Approximate values from a learned model for real and hypothetical materials:

ThSnIrSe6 [Pbcn], at 300 K / ML-r2SCAN+rVV10 / lattice thermal conductivity in 100 nm grains: 1.5 W/(m K)
AlMg3N3 [P212121], 300 K / ML-r2SCAN meta-GGA / lattice thermal conductivity in 100 nm grains: 5 W/(m K)
NiO3Sc [P-1], 300 K / ML-r2SCAN+U / lattice thermal conductivity in 100 nm grains: 7 W/(m K)
GaO2Rb2SeSn [P1], 300 K / ML-r2SCAN+rVV10 / lattice thermal conductivity in 100 nm grains: 0.8 W/(m K)
N11Sc3Si6 [P4bm], 300 K / ML-r2SCAN+rVV10 / lattice thermal conductivity in 100 nm grains: 4.1 W/(m K)
SrSiRuO5 [C2/c], at 300 K / ML-r2SCAN meta-GGA / lattice thermal conductivity in 100 nm grains: 4.3 W/(m K)
Al3CsF12K2 [P21/m], 300 K / ML-r2SCAN meta-GGA / lattice thermal conductivity in 100 nm grains: 1.3 W/(m K)
BiISe [Pnma], 300 K / ML-r2SCAN+rVV10 / lattice thermal conductivity in 100 nm grains: 0.8 W/(m K)